Estimated by a model fitted to DFT

Q: What does ML-predicted HSE06 give for an interstitial F atom paired with C occupying one Hf site at nearest-neighbour distance in monoclinic HfO2 (P21/c) (remark: shallow levels aren't counted)?
A: The ε(-3/-5) measured down from the conduction band edge is 0.32 eV.